Cd2BeTe3 (P3_1, No. 144) by ML-r²SCAN => ε_elec from r2SCAN 7.43
potassium hydride (KH) (Fm-3m, No. 225) by ML-HSE => ion-clamped dielectric constant 2.53
La5S3Br5O2 (Pbcm, No. 57) by ML-r²SCAN => ε_elec from r2SCAN 5.10
MnB6Ge2O9 (Fm-3m) by ML-r²SCAN => ε_elec from r2SCAN 3.90